| Compound | Method | Remark | Ideal work of separation [J m-2] |
|---|---|---|---|
| hexagonal TaS2(0001)/cubic GaAs(110) stack | ML-r2SCAN+rVV10 | this method failed a lab check | 0.3 |
| cubic SrPd2(100)/cubic Ar(111) stack | ML-r2SCAN+rVV10 | this method failed a lab check | 0.2 |
| rhombohedral SrNiF6(11-20)/orthorhombic Pb2OClF(010) stack | ML-r2SCAN+rVV10 | this method failed a lab check | 0.5 |
| tetragonal Cu2CdSiTe4(110)/cubic Cu3NbSe4(100) stack | ML-r2SCAN+rVV10 | this method failed a lab check | 0.7 |